{"compound": "WCoIr2", "space_group": "Amm2", "system": "(010) surface", "method": "ML-r²SCAN", "surface energy per unit area [J m-2]": 2.8}
{"compound": "Zr2TaB4", "space_group": "Imm2", "system": "(001) surface", "method": "ML-r²SCAN", "surface energy per unit area [J m-2]": 2.6}